LuHf2Pt3SnGeBi (space group C222_1, #20), (100) surface
functional: ML-DFT (r2SCAN)
VBM depth below vacuum: 3.95 eV

C2H8Li2N10O3 (space group Ama2)
functional: ML-r2SCAN+rVV10
remark: without LO-TO splitting
highest optical phonon frequency at Γ: 3611 cm-1